ML-DFT (r2SCAN) predicts that the (311) surface of MnOsTa$_{2}$ in Fm$\bar{3}$m, no. 225 has a work function of 3.94 eV.
ML-DFT (r2SCAN) gives Ga$_{2}$InMg in P4/mmm, no. 123 a predicted band gap of 0.00 eV.
ML-hybrid DFT (HSE06) predicts that AsH$_{8}$N$_{2}$O$_{4}$P in P4/nmm, no. 129 has a predicted band gap of 5.90 eV.
ML-r²SCAN with HSE06's shift predicts that amorphous HfScAlON (20.5 at.% Hf, 17.1 at.% Sc, 4.2 at.% Al, 29.1 at.% O and 29.1 at.% N) (remark: a learned potential made the glass; this method failed a lab check) has a predicted Tauc gap of 3.33 eV.
ML-r²SCAN+rVV10 gives I$_{8}$S$_{7}$Te in Im$\bar{3}$m, no. 229 a bulk modulus of 15.2 GPa.
ML-hybrid DFT (HSE06) predicts that Li$_{23}$NaNb$_{8}$O$_{32}$ in Cm, no. 8 has a formation energy of -2.45 eV per atom.
ML-DFT (r2SCAN) gives LuNi$_{5}$PaScTi in Cmmm, no. 65 a shear modulus of 41.7 GPa.
ML-DFT (r2SCAN) predicts that amorphous germanium aluminum yttrium oxide (Al/(Ge+Al+Y) = 0.26, Y/(Ge+Al+Y) = 0.26) (remark: a learned potential made the glass) has a formation energy of -2.77 eV/atom.